According to ML-HSEsol, Ca8Hg16Cd7ZnS32 (space group I-42m) has an estimated VBM–CBM gap of 1.82 eV.
According to ML-r²SCAN, Pd3Zn23 (space group Pm) has a shear modulus G of 46.5 GPa.
At the ML-r²SCAN+rVV10 level, UP2Se7 (space group Fddd) shows a bulk elastic modulus of 19.9 GPa.
At the ML-r²SCAN level, Bi in dilute solid solution in fcc zinc shows a dissolution energy from the elemental solute of 1.47 eV.